These calculated values have been blurred a little, so none is exact.

The binding energy of the complex for E$_F$ at the VBM (energy released on pairing) that approximate HSE06 assigns to an O–O defect pair (O$_\text{P}$–O$_\text{P}$) in 3C-gallium(III) phosphide is about -0.2 eV.
Estimated binding energy of the complex for (Ba$_\text{Hf}$–Ta$_\text{Hf}$)$^{•}$ formed from Ba$_\text{Hf}^{×}$ + Ta$_\text{Hf}^{•}$ (energy released on pairing) for a Ba–Ta defect pair (Ba$_\text{Hf}$–Ta$_\text{Hf}$) in monoclinic hafnium dioxide (remark: the host may rearrange around Ba_Hf–Ta_Hf(+1); the host may rearrange around Ba_Hf(0)) (approximate HSE06): about 0.56 eV.
This section concerns a C–Si defect pair (C$_\text{As}$–Si$_\text{Ga}$) in zinc-blende gallium(III) arsenide, whose binding energy of the complex for (C$_\text{As}$–Si$_\text{Ga}$)$^{×}$ formed from C$_\text{As}$′ + Si$_\text{Ga}^{•}$ (energy released on pairing) in approximate r2SCAN is about 0.5 eV.
At the approximate HSE06 level, the binding energy of the complex for E$_F$ at the CBM (energy released on pairing) for a Cu–vacancy defect pair (Cu$_\text{Zn}$–V$_\text{O}$) in wurtzite zinc(II) oxide is 1.2 eV.
Method: approximate HSE06; property: binding energy of the complex for (Na$_\text{Ca}$–O$_\text{F}$)$^{×}$ formed from Na$_\text{Ca}$′ + O$_\text{F}^{•}$ (energy released on pairing); structure: a Na–O defect pair (Na$_\text{Ca}$–O$_\text{F}$) in CaF$_2$ (calcium difluoride) (Fm$\bar{3}$m) (remark: the host may rearrange around Na_Ca–O_F(0); the host may rearrange around O_F(+1)); value: about 1.06 eV.
Q: What is the approximate PBE0 binding energy of the complex for (Si$_\text{Al}$–Zr$_\text{Al}$)$^{••}$ formed from Si$_\text{Al}^{•}$ + Zr$_\text{Al}^{•}$ (energy released on pairing) for a Si–Zr defect pair (Si$_\text{Al}$–Zr$_\text{Al}$) in α-aluminium oxide? A: -0.38 eV.
When an Al–Si defect pair (Al$_\text{Ge}$–Si$_\text{Ge}$) in rutile germanium oxide is treated with approximate PBE0, the binding energy of the complex for (Al$_\text{Ge}$–Si$_\text{Ge}$)$^{×}$ formed from Al$_\text{Ge}^{×}$ + Si$_\text{Ge}^{×}$ (energy released on pairing) is -0.19 eV.
In the approximate HSE06 description of a F–N defect pair (F$_\text{O}$–N$_\text{O}$) in rutile stannic oxide (P4$_2$/mnm) (remark: F_O–N_O(+5) may not be converged; the host may rearrange around F_O–N_O(+5); N_O(+4) may not be converged; the host may rearrange around N_O(+4)), the binding energy of the complex for (F$_\text{O}$–N$_\text{O}$)$^{•••••}$ formed from F$_\text{O}^{•}$ + N$_\text{O}^{••••}$ (energy released on pairing) is -0.41 eV.
System: a C–F defect pair (C$_\text{O}$–F$_\text{O}$) in m-zirconium oxide (remark: the host may rearrange around C_O(+4)); functional: approximate PBE0; binding energy of the complex for (C$_\text{O}$–F$_\text{O}$)$^{•••••}$ formed from C$_\text{O}^{••••}$ + F$_\text{O}^{•}$ (energy released on pairing): 0.23 eV.
For the binding energy of the complex for (Ga$_\text{Al}$–Zn$_\text{Al}$)′ formed from Ga$_\text{Al}^{×}$ + Zn$_\text{Al}$′ (energy released on pairing) for a Ga–Zn defect pair (Ga$_\text{Al}$–Zn$_\text{Al}$) in sapphire (aluminium oxide), the approximate r2SCAN value is about -0.49 eV.
The binding energy of the complex for (Al$_\text{Hf}$–Ti$_\text{Hf}$)$^{•}$ formed from Al$_\text{Hf}^{×}$ + Ti$_\text{Hf}^{•}$ (energy released on pairing) obtained with approximate PBE0 for an Al–Ti defect pair (Al$_\text{Hf}$–Ti$_\text{Hf}$) in HfZrO$_4$ (hafnium zirconate) (Pc, ordered alloy) (remark: Al_Hf–Ti_Hf(+1) can rearrange into a lower defect; Al_Hf–Ti_Hf can rearrange into a lower defect; the host may rearrange around Al_Hf–Ti_Hf(+1)) is about 0.18 eV.
For reference, the approximate HSE06 binding energy of the complex for E$_F$ at midgap (energy released on pairing) for an Au–Li defect pair (Au$_\text{Si}$–Li$_\text{i}$) in elemental silicon-I is 0.76 eV.
Note on a La–Ti defect pair (La$_\text{Al}$–Ti$_\text{Al}$) in α-aluminium oxide (R$\bar{3}$c): binding energy of the complex for E$_F$ at the CBM (energy released on pairing) with approximate HSE06 is about 0.4 eV.
